Estimates for ideal, clean interfaces

Pnma PtSi(011) on Pm-3m LaSn3(111) by ML-predicted r2SCAN+rVV10 → W_sep 1.9 J/m2
Pm-3m ErMg(110) on R-3m Ti5Al2C3(0001) by ML-predicted r2SCAN+rVV10 → W_sep 3 J/m2
TlCl(110) with a BaAg₅(112̄1) overlayer by ML-predicted r2SCAN+rVV10 (remark: this method failed a lab check: work of separation) → W_sep 0.8 J/m2
Nb₅Si₃(101) with a PrB₆(111) overlayer by ML-predicted r2SCAN+rVV10 → W_sep 3.1 J/m2